Q: What does ML-r2SCAN meta-GGA give for the interchange of one Ir atom and one Ti atom in GaZnIrTi in #216 (charge: 0)?
A: The energy required to interchange two atoms on nearby lattice sites is 1.34 eV.

Task: estimate the ML-r2SCAN meta-GGA result for the interchange of one Mg atom and one Si atom in Mg4SiN4 in #2 (charge: 0).
Answer: energy required to interchange two atoms on nearby lattice sites 2.37 eV

Task: estimate the ML-r2SCAN+U result for the interchange of one Pt atom and one Co atom in Pt3CoCr3La2O18 in #42 (charge: 0).
Answer: energy required to interchange two atoms on nearby lattice sites 0.34 eV

Task: estimate the ML-r2SCAN meta-GGA result for the interchange of one Sr atom and one Zr atom in SrZrIn2O6 in #225 (charge: 0).
Answer: energy required to interchange two atoms on nearby lattice sites 3.17 eV

Task: estimate the ML-r2SCAN meta-GGA result for the interchange of one Al atom and one Zn atom in Al2CuZn in #63 (charge: 0).
Answer: energy required to interchange two atoms on nearby lattice sites 0.30 eV

Task: estimate the ML-r2SCAN meta-GGA result for Fe and Mn on each other's sites in Mn23Fe3Sn in Fm-3m (charge: 0).
Answer: energy required to interchange two atoms on nearby lattice sites -0.33 eV

Q: What does ML-r2SCAN meta-GGA give for the interchange of one Cu atom and one Ge atom in Cu3GaMn4Ge4 in #139 (charge: 0)?
A: The energy required to interchange two atoms on nearby lattice sites is 0.72 eV.

Q: What does ML-r2SCAN meta-GGA give for the interchange of one Mn atom and one Ni atom in NiMnGe in #189 (charge: 0)?
A: The energy required to interchange two atoms on nearby lattice sites is 0.79 eV.

Q: What does ML-r2SCAN meta-GGA give for the interchange of one Pt atom and one La atom in BiPt10La in #47 (charge: 0)?
A: The energy required to interchange two atoms on nearby lattice sites is 3.97 eV.

Q: What does ML-r2SCAN meta-GGA give for Si and Sc on each other's sites in Sc2Si2O7 in C2/m (charge: 0)?
A: The energy required to interchange two atoms on nearby lattice sites is 3.80 eV.

Q: What does ML-r2SCAN meta-GGA give for the interchange of one Mg atom and one Tl atom in TlZr3Mg8 in #69 (charge: 0)?
A: The energy required to interchange two atoms on nearby lattice sites is 0.11 eV.

Q: What does ML-r2SCAN meta-GGA give for the interchange of one La atom and one Zr atom in ZrLa2O5 in #62 (charge: 0)?
A: The energy required to interchange two atoms on nearby lattice sites is 1.86 eV.

Task: estimate the ML-r2SCAN meta-GGA result for the interchange of one Ir atom and one Y atom in Y2GaCoSi3Ir in #8 (charge: 0).
Answer: energy required to interchange two atoms on nearby lattice sites 4.21 eV

Q: What does ML-r2SCAN meta-GGA give for the interchange of one Cd atom and one O atom in Ga2CdO2 in #164 (charge: 0)?
A: The energy required to interchange two atoms on nearby lattice sites is 3.30 eV.

Task: estimate the ML-r2SCAN meta-GGA result for the interchange of one Rh atom and one Ge atom in Rh6Cr5Ge in #71 (charge: 0).
Answer: energy required to interchange two atoms on nearby lattice sites 0.41 eV

Task: estimate the ML-r2SCAN meta-GGA result for the interchange of one Al atom and one Ta atom in AlTa3 in #194 (charge: 0).
Answer: energy required to interchange two atoms on nearby lattice sites 0.53 eV